Approximate values from a learned model (not simulated directly)

According to ML-r²SCAN, the (110) surface of monoclinic Fe₄Nb (C2/m) has a γ_surf of 2.6 J m-2. According to ML-r²SCAN, tetragonal Zn₄PIrPd₇Au₄ (I4mm) has an elastic shear modulus of 43 GPa. According to ML-r²SCAN+rVV10, triclinic Mo₆La₂S₉ (P1̄) (evaluated at temperature T = 300 K) has an isotopically pure κph of 2.6 W/m·K. At the ML-r²SCAN level, cubic Mo₄Nb₄Mn₄TiC₃ (F4̄3m) shows an estimated bandgap of 0.0 eV. According to ML-r²SCAN+rVV10 with HSE06 band edges, a cubic Rb₂Se(111)/rhombohedral Ba₃V₂O₈(0001) heterostructure has a VBO (film − the substrate) of 2.3 eV. According to ML-r²SCAN, Cs2CaTa2O7 (I4/mmm) has an estimated bandgap of 2.6 eV. At the ML-r²SCAN+rVV10 level, a-Ga₂O₃-ZnO (molar ratio 41.8:58.2) (remark: a learned potential made the glass) shows an E-modulus of 100 GPa. According to ML-HSE06+SOC, the InₓGa₁₋ₓAs (x = 0.4375)–ZnₓCd₁₋ₓS (x = 0.3125) heterointerface, (001) orientation, at the in-plane lattice constant of GaAs (remark: this method failed a lab check) has a CBO (second layer − the first layer) of 0.0 eV.